Machine-learning estimates, not calculations

- 3C-SiC (F-43m), C on Si's site next to Sr on C's site: ML-HSE06 (remark: shallow levels aren't counted) (+1/0) level's depth below the conduction band minimum 1.04 eV
- monoclinic HfO2 (P21/c), iron in an interstitial position neighboring a carbon-for-hafnium substitution (Fe_i–C_Hf): estimated HSE06 binding energy (positive means attraction) for C_Hf′ + Fe_i^{×} ⇌ (C_Hf-Fe_i)′ 2.38 eV
- α-quartz SiO2, sodium in an interstitial position neighboring a niobium-for-silicon substitution (Na_i–Nb_Si): ML-HSE06 binding energy (positive means attraction) for neutral pair from neutral constituents 2.95 eV
- rutile (TiO2), fluorine-for-oxygen substitution neighboring a beryllium-for-titanium substitution (FO–BeTi): ML-predicted HSE06 (remark: shallow levels aren't counted) (+2/+1) level relative to the valence band maximum 0.32 eV
- zinc blende SiGe (F-43m), ruthenium-for-silicon substitution neighboring a phosphorus-for-germanium substitution (RuSi–PGe), ordered alloy phase: estimated HSE06 (remark: shallow levels aren't counted) (0/−1) level relative to the valence band maximum 0.98 eV
- monoclinic ZrO2, potassium in an interstitial position neighboring a hafnium-for-zirconium substitution (K_i–Hf_Zr): surrogate HSE06 binding energy (positive means attraction) for neutral pair from neutral constituents 0.05 eV
- beta-Ga2O3, nickel in an interstitial position neighboring a tin-for-gallium substitution (Ni_i–Sn_Ga): ML-estimated HSE06 (remark: shallow levels aren't counted) (+2/+1) level's depth below the conduction band minimum 1.44 eV
- α-Al2O3 (R-3c), sulfur-for-oxygen substitution neighboring a beryllium-for-aluminum substitution (SO–BeAl): estimated HSE06 (remark: shallow levels aren't counted) (+1/0) level relative to the valence band maximum 2.25 eV
- diamond cubic Si, substitutional iron impurity neighboring a substitutional bromine impurity (FeSi–BrSi): ML-estimated HSE06 binding energy (positive means attraction) for Br_Si^{•} + Fe_Si^{×} ⇌ (Br_Si-Fe_Si)^{•} 1 eV
- α-quartz GeO2, interstitial phosphorus (P_i) diffusion, charge state +1: ML-estimated r2SCAN migration barrier 1.44 eV
- wurtzite GaN (P63mc), yttrium-for-gallium substitution neighboring an aluminum-for-gallium substitution (YGa–AlGa): surrogate HSE06 binding energy (positive means attraction) for Al_Ga^{×} + Y_Ga^{×} ⇌ (Al_Ga-Y_Ga)^{×} 0.03 eV
- zincite (ZnO), niobium-for-zinc substitution neighboring a gallium-for-zinc substitution (NbZn–GaZn): estimated HSE06 binding energy (positive means attraction) for Ga_Zn^{•} + Nb_Zn^{•} ⇌ (Ga_Zn-Nb_Zn)^{••} -0.46 eV